Estimates for ideal, clean interfaces

surrogate r²SCAN+rVV10 gives Fm-3m BaTe(100) on P-31m InSiTe3(0001) an interface separation energy of 0.37 J m-2. surrogate r²SCAN+rVV10 gives TaN(101̄0) (P6̄m2) grown on tetragonal Ba₂PbO₄(112) (remark: this method failed a lab check: work of separation) an interface separation energy of 1.88 J m-2. surrogate r²SCAN+rVV10 gives tetragonal WSi₂(001) grown on orthorhombic Ti₉Se₂(100) an interface separation energy of 4.45 J m-2. surrogate r²SCAN+rVV10 gives orthorhombic ZrPtGe(101) grown on α2-Ti₃Al(0001) an interface separation energy of 3.94 J m-2. surrogate r²SCAN+rVV10 gives I4/mcm Ta2B(001) on Pnnm RuP2(101) (remark: this method failed a lab check: work of separation) an interface separation energy of 5.4 J m-2. surrogate r²SCAN+rVV10 gives oP₁₀-CrB₄(101) grown on cubic RbF(100) (remark: this method failed a lab check: work of separation) an interface separation energy of 0.44 J m-2. surrogate r²SCAN+rVV10 predicts that tetragonal Nb₄O₅(201) grown on rhombohedral Sr₂NI(0001) (remark: this method failed a lab check: work of separation) has an interface separation energy of 0.31 J m-2. surrogate r²SCAN+rVV10 predicts that cubic TiCoSb(110) grown on cubic K₂PdCl₆(110) has an interface separation energy of 1.9 J m-2. surrogate r²SCAN+rVV10 predicts that β′-NbRu(101) grown on orthorhombic PbBr₂(001) (remark: this method failed a lab check: work of separation) has an interface separation energy of 1.44 J m-2. surrogate r²SCAN+rVV10 predicts that hexagonal Nb₄AlC₃(0001) grown on tetragonal YSi₂(001) has an interface separation energy of 4.04 J m-2. surrogate r²SCAN+rVV10 gives trigonal SrMg₂N₂(0001) grown on fluorite ThO₂(111) an interface separation energy of 0.82 J m-2. surrogate r²SCAN+rVV10 predicts that bcc Mo(110) grown on tetragonal CuAu(101) has an interface separation energy of 3.61 J m-2.